Surrogate-model predictions

| compound | space group | system | functional | remark | result |
|---|---|---|---|---|---|
| α-quartz GeO2 | P3121 | As on Ge's site next to Y on Ge's site | ML-predicted HSE06 hybrid DFT | - | complex binding energy (As_{Ge}^1- + Y_{Ge}^1- → (As_{Ge}-Y_{Ge})^2-, > 0 is attractive) 0.19 eV |
| HfZrO4 (HZO) | Pc | vacancy–La defect pair (V_{Hf}–La_{Hf}), alloy with ordered site occupancy | ML-estimated HSE06 hybrid DFT | shallow levels aren't counted | charge-state transition level (1+/0) referenced to the VBM 0.79 eV |
| diamond (carbon) | - | Ni–Ge defect pair (Ni_{i}–Ge_{C}) | estimated HSE06 hybrid DFT | - | complex binding energy (neutral defects, > 0 is attractive) 0.24 eV |
| 4H-SiC | P63mc | F on C's site next to interstitial Mn | surrogate HSE06 hybrid DFT | shallow levels aren't counted | charge-state transition level (2+/1+) referenced to the VBM 1.49 eV |
| B1 magnesium oxide | - | N–K defect pair (N_{i}–K_{i}) | surrogate HSE06 hybrid DFT | shallow levels aren't counted | charge-state transition level (4+/3+) under the CBM 6.53 eV |
| CuAu-I ordered InGaAs2 | - | Si–F defect pair (Si_{In}–F_{As}), alloy with ordered site occupancy | surrogate HSE06 hybrid DFT | - | complex binding energy (neutral defects, > 0 is attractive) 0.54 eV |
| GaP | F-43m | Br migration by the interstitial mechanism, zinc-blende, charge +1 | ML-predicted r2SCAN meta-GGA | - | migration barrier 1.24 eV |
| germanium-I | - | F–B defect pair (F_{i}–B_{Ge}) | ML-estimated HSE06 hybrid DFT | - | complex binding energy (neutral defects, > 0 is attractive) 0.96 eV |
| monoclinic hafnium oxide | P21/c | vacancy–B defect pair (V_{O}–B_{Hf}) | ML-predicted HSE06 hybrid DFT | - | complex binding energy (B_{Hf}^0 + V_{O}^2+ → (B_{Hf}-V_{O})^2+, > 0 is attractive) 1.46 eV |
| ZB indium phosphide | - | Se–As defect pair (Se_{P}–As_{In}) | estimated HSE06 hybrid DFT | shallow levels aren't counted | charge-state transition level (2+/1+) under the CBM 1.33 eV |
| wurtzite aluminum nitride | - | Sn–Mn defect pair (Sn_{Al}–Mn_{Al}) | surrogate HSE06 hybrid DFT | shallow levels aren't counted | charge-state transition level (3+/2+) referenced to the VBM 0.08 eV |
| diamond cubic silicon | - | Co–Sc defect pair (Co_{i}–Sc_{Si}) | ML-estimated HSE06 hybrid DFT | - | complex binding energy (Fermi energy at mid-gap, > 0 is attractive) 0.8 eV |
| wurtzite gallium nitride | P63mc | Li–Mo defect pair (Li_{i}–Mo_{Ga}) | ML-estimated HSE06 hybrid DFT | - | complex binding energy (Mo_{Ga}^3+ + Li_{i}^1+ → (Mo_{Ga}-Li_{i})^4+, > 0 is attractive) -1.35 eV |
| ZB gallium arsenide | - | vanadium interstitial defect neighboring Ga-site Sn | ML-predicted HSE06 hybrid DFT | - | complex binding energy (Fermi energy at mid-gap, > 0 is attractive) -0.24 eV |
| monoclinic ZrO2 | P21/c | Sr on Zr's site next to W on Zr's site | surrogate HSE06 hybrid DFT | shallow levels aren't counted | charge-state transition level (1−/2−) referenced to the VBM 3.97 eV |
| bixbyite indium oxide | Ia-3 | H–Mo defect pair (H_{i}–Mo_{In}) | ML-predicted HSE06 hybrid DFT | - | complex binding energy (Mo_{In}^1+ + H_{i}^1+ → (Mo_{In}-H_{i})^2+, > 0 is attractive) -0.3 eV |